Surrogate-model predictions

| crystal | space group | case | theory | result |
|---|---|---|---|---|
| wurtzite gallium nitride | P6<sub>3</sub>mc | defect pair of Y substituting for Ga and a native N interstitial | ML-predicted HSE06 | pairing energy (positive if bound) for neutral defects 0.32 eV |
| wurtzite BeO | P63mc | Li on Be's site next to a vacancy of Be | ML-HSE06 | pairing energy (positive if bound) for Li<sub>Be</sub>[1-] + V<sub>Be</sub>[2-] -> (Li<sub>Be</sub>-V<sub>Be</sub>)[3-] -1.16 eV |
| sapphire (alumina) | - | defect pair of Be substituting for Al and Fe at an interstitial site | estimated HSE06 | pairing energy (positive if bound) for E<sub>F</sub> at the CBM 0.46 eV |
| diamond cubic silicon | - | defect pair of a substitutional Be dopant and a substitutional Pt dopant | ML-HSE06 | pairing energy (positive if bound) for Be<sub>Si</sub>[2-] + Pt<sub>Si</sub>[2+] -> (Be<sub>Si</sub>-Pt<sub>Si</sub>)[0] 1.93 eV |
| 2H-tungsten diselenide | - | defect pair of Ga substituting for Se and Ni substituting for W | ML-estimated HSE06 | pairing energy (positive if bound) for neutral defects 0.67 eV |
| 4H-silicon carbide | - | defect pair of O substituting for C and Fe at an interstitial site | ML-HSE06 | pairing energy (positive if bound) for O<sub>C</sub>[2+] + Fe<sub>i</sub>[1+] -> (O<sub>C</sub>-Fe<sub>i</sub>)[3+] -1.1 eV |
| 2H-tungsten disulfide | P6<sub>3</sub>/mmc | defect pair of Te substituting for S and Cu at an interstitial site | ML-predicted HSE06 | pairing energy (positive if bound) for Te<sub>S</sub>[0] + Cu<sub>i</sub>[1+] -> (Te<sub>S</sub>-Cu<sub>i</sub>)[1+] 0.03 eV |
| monoclinic HfO2 | P21/c | Lu on Hf's site next to N on O's site | ML-estimated HSE06 | pairing energy (positive if bound) for Lu<sub>Hf</sub>[0] + N<sub>O</sub>[5+] -> (Lu<sub>Hf</sub>-N<sub>O</sub>)[5+] 1.25 eV |